Machine-learning estimates, not calculations

P4132 Ta3Al2C(100) on Fd-3m ScNi2(100) by ML-estimated r²SCAN+rVV10 → work of interfacial separation 4.44 J m⁻²
orthorhombic LaRh(001) deposited on cubic LaPt<sub>2</sub>(100) by ML-estimated r²SCAN+rVV10 → work of interfacial separation 2.52 J m⁻²
tetragonal SrTiN<sub>2</sub>(001) deposited on cubic NaCl(100) by ML-estimated r²SCAN+rVV10 → work of interfacial separation 0.91 J m⁻²
Ni(111) deposited on Ta-terminated Ta<sub>2</sub>AlC(0001) by ML-estimated r²SCAN+rVV10 (remark: this method has passed no lab check, and failed one on pairs that react) → work of separation (WoS) 5.36 J m⁻²
P6/mmm BaAg5(10-10) on P4/mmm CoPt(001) by ML-estimated r²SCAN+rVV10 → work of interfacial separation 2.68 J m⁻²
P63/mmc Ta2AlC(0001) on Fm-3m Li3Sb(110) by ML-estimated r²SCAN+rVV10 (remark: this method failed a lab check: work of separation) → work of interfacial separation 2.45 J m⁻²
orthorhombic Li<sub>2</sub>PdO<sub>2</sub>(011) deposited on rhombohedral CuAlO<sub>2</sub>(11-20) by ML-estimated r²SCAN+rVV10 → work of interfacial separation 1.75 J m⁻²
cubic Pd<sub>16</sub>S<sub>7</sub>(110) deposited on cubic LaZn(110) by ML-estimated r²SCAN+rVV10 → work of interfacial separation 3.31 J m⁻²
R3m NiS(11-20) on Fddd Sc2Se3(001) by ML-estimated r²SCAN+rVV10 (remark: this method failed a lab check: work of separation) → work of interfacial separation 1.03 J m⁻²
Ga(010) on Ti-ended Ti3SiC2(0001) (312 MAX structure) by ML-estimated r²SCAN+rVV10 (remark: this method has passed no lab check, and failed one on pairs that react) → work of separation (WoS) 3.68 J m⁻²
hexagonal Tc(10-10) deposited on cubic RhSi(110) by ML-estimated r²SCAN+rVV10 → work of interfacial separation 3.93 J m⁻²
orthorhombic CoB(210) deposited on cubic ZnSe(100) by ML-estimated r²SCAN+rVV10 (remark: this method failed a lab check: work of separation) → work of interfacial separation 1.21 J m⁻²